Estimated by a model fitted to DFT

| Crystal | Functional | Remark | Work of separation [J/m²] |
|---|---|---|---|
| Y2C3(100)/AlInAs2(001) [zincblende (100)] | ML-predicted r2SCAN+rVV10 | this method failed a lab check: work of separation | 1.96 |
| Bi(01-12)/PdTe2(0001) | ML-predicted r2SCAN+rVV10 | - | 0.58 |
| Sb(0001)/BaAgSb(0001) | ML-predicted r2SCAN+rVV10 | this method failed a lab check: work of separation | 0.4 |
| Cr(110)/V-terminated VB2(0001) interface | ML-predicted r2SCAN+rVV10 | this method has passed no lab check, and failed one on pairs that react | 5.06 |
| Co2FeSi(110)/Ti3Al(0001) | ML-predicted r2SCAN+rVV10 | - | 4.41 |
| HoRh(111)/CaB2O4(001) | ML-predicted r2SCAN+rVV10 | this method failed a lab check: work of separation | 1.03 |
| Ti3O(0001)/Ga(100) | ML-predicted r2SCAN+rVV10 | - | 3.43 |
| HfSi2(010)/cubic BN(111)A | ML-predicted r2SCAN+rVV10 | this method failed a lab check: work of separation | 3.11 |
| NbAu2(11-20)/CaGeN2(001) | ML-predicted r2SCAN+rVV10 | this method failed a lab check: work of separation | 2.54 |
| CaZn2As2(10-11)/CoAl2O4(100) | ML-predicted r2SCAN+rVV10 | - | 1.44 |
| LaRh2(110)/HfB2(0001) | ML-predicted r2SCAN+rVV10 | - | 4.93 |
| I4/mmm In(001) on I4/mcm Ta2Ni(110) | ML-predicted r2SCAN+rVV10 | - | 3.07 |
| YbPd(111)/NbAs2(001) | ML-predicted r2SCAN+rVV10 | - | 3 |
| BeSe(110)/Ba2In2O5(100) | ML-predicted r2SCAN+rVV10 | - | 1.45 |
| Ni3B(010)/HfB2(10-11) | ML-predicted r2SCAN+rVV10 | - | 5.08 |
| Sr(111)/NaCl(001) interface | ML-predicted r2SCAN+rVV10 | this method failed a lab check: a work of adhesion's change between two substrates | 0.29 |
| Dy(0001)/HoTe(100) | ML-predicted r2SCAN+rVV10 | - | 1.56 |
| Y5Si3(10-10)/TaB(010) | ML-predicted r2SCAN+rVV10 | - | 3.69 |
| AlInP2(100) [zincblende (110)]/MgAl2O4(110) | ML-predicted r2SCAN+rVV10 | - | 1.64 |
| Pm-3n Mo3Ge(111) on Fm-3m Co2FeSi(111) | ML-predicted r2SCAN+rVV10 | - | 6.11 |
| TaSb2(001)/Hf3AlN(001) | ML-predicted r2SCAN+rVV10 | - | 2.95 |
| P63/mmc Ru(0001) on I41/amd Zr9S2(101) | ML-predicted r2SCAN+rVV10 | - | 4.42 |
| Nb2B3(010)/CuAu3(100) | ML-predicted r2SCAN+rVV10 | - | 3.63 |
| Sc2C(0001)/VNi3(001) | ML-predicted r2SCAN+rVV10 | - | 3.75 |